Estimated by a model fitted to DFT

At the estimated HSE06 level, one Cu atom in an interstitial position next to F substituting for O in β-Ga2O3 shows a binding energy (Fermi level at mid-gap) of -0.29 eV.